Values estimated by a neural network for known or invented materials

When silicon substituting for arsenic (SiAs) in As4Mg5Sr (P-3m1) is calculated with ML-r2SCAN with HSE06 band edges (remark: further charges may be stable), the E(0/-) - E_VBM is 0.2 eV.
When a native oxygen interstitial (O_i) in GaLuMoO6 (P1) is calculated with ML-r2SCAN with HSE06 band edges (remark: further charges may be stable), the E(0/-) - E_VBM is 2.5 eV.
We ran ML-r2SCAN+rVV10 with HSE06 band edges on niobium substituting for hafnium (NbHf) in Hf3Se4Te2 (Pm) (remark: further charges may be stable) and found that its E(0/-) - E_VBM is 0.6 eV.
When sulfur substituting for phosphorus (SP) in AlPSi2 (R3m) is calculated with ML-r2SCAN+rVV10 with HSE06 band edges (remark: further charges may be stable), the E(0/-) - E_VBM is 1.6 eV.
We ran ML-HSE06 on C on As's site in LaAs2 (P21/c) (remark: further charges may be stable) and found that its E(0/-) - E_VBM is 0.2 eV.
We ran ML-HSE06 on rhenium substituting for zirconium (ReZr) in O4SiZr (I41/a) (remark: further charges may be stable) and found that its E(0/-) - E_VBM is 4.2 eV.
When magnesium substituting for gallium (MgGa) in ordered Ga0.5Al0.5Sb (I-42d) is calculated with ML-HSE06 (remark: further charges may be stable), the E(0/-) - E_VBM is 0.0 eV.
When aluminum substituting for silicon (AlSi) in O12Si5Zn2 (P1) is calculated with ML-r2SCAN with HSE06 band edges (remark: further charges may be stable), the E(0/-) - E_VBM is 2.0 eV.
We ran ML-HSE06 on sulfur substituting for nitrogen (SN) in zinc blende AlN (remark: further charges may be stable) and found that its E(0/-) - E_VBM is 4.9 eV.
We ran ML-r2SCAN+rVV10 with HSE06 band edges on nitrogen substituting for selenium (NSe) in Cu2HgSe2SiTe2 (C2) (remark: further charges may be stable) and found that its E(0/-) - E_VBM is 0.0 eV.
We ran ML-DD-RSH-CAM on Li on Zn's site in Cs3ZnH5 (I4/mcm) (remark: further charges may be stable) and found that its E(0/-) - E_VBM is 1.8 eV.
We ran ML-HSE06 on As vacancy in As2O5 (Pnma) (remark: further charges may be stable) and found that its E(0/-) - E_VBM is 2.5 eV.
When beryllium substituting for boron (BeB) in B2Ca3N4 (Pnnm) is calculated with ML-r2SCAN with HSE06 band edges (remark: further charges may be stable), the E(0/-) - E_VBM is 0.8 eV.
When a vacant sulfur site (VS) in Cu2GeS4Zn (Pmn21) is calculated with ML-HSE06 (remark: further charges may be stable), the E(0/-) - E_VBM is 1.4 eV.
We ran ML-HSE06 on magnesium substituting for gallium (MgGa) in Ga2Se3 (Cc) (remark: further charges may be stable) and found that its E(0/-) - E_VBM is 0.4 eV.
When nitrogen substituting for oxygen (NO) in Ba4O10Ti3 (Fmm2) is calculated with ML-r2SCAN with HSE06 band edges (remark: further charges may be stable), the E(0/-) - E_VBM is 1.8 eV.
We ran ML-HSE06 on zirconium substituting for scandium (ZrSc) in BaO10Sc2Si3 (P21/m) (remark: further charges may be stable) and found that its E(0/-) - E_VBM is 6.2 eV.
When hydrogen in an interstitial position (H_i) in Cs2Ni3S4 (P63/mmc) is calculated with ML-HSE06 (remark: further charges may be stable), the E(0/-) - E_VBM is 1.8 eV.
We ran ML-DD-RSH-CAM on phosphorus substituting for selenium (PSe) in InSe (P63/mmc) (remark: further charges may be stable) and found that its E(0/-) - E_VBM is 0.4 eV.
When F on Se's site in Mg2TeSe (P3m1) is calculated with ML-r2SCAN+rVV10 with HSE06 band edges (remark: further charges may be stable), the E(0/-) - E_VBM is 2.3 eV.
We ran ML-HSE06 on lithium substituting for magnesium (LiMg) in ordered Mg0.125Zn0.875Te (F-43m) (remark: further charges may be stable) and found that its E(0/-) - E_VBM is 0.1 eV.
We ran ML-DD-RSH-CAM on magnesium substituting for germanium (MgGe) in Ag2Ge3Na4Te12Zn3 (P21/c) (remark: further charges may be stable) and found that its E(0/-) - E_VBM is 0.3 eV.
We ran ML-DD-RSH-CAM on a native tantalum interstitial (Ta_i) in As3Sr2Ta (C2/c) (remark: further charges may be stable) and found that its E(0/-) - E_VBM is 1.1 eV.
We ran ML-r2SCAN+rVV10 with HSE06 band edges on germanium substituting for magnesium (GeMg) in Ca5MgPo6 (C2/m) (remark: further charges may be stable) and found that its E(0/-) - E_VBM is 1.5 eV.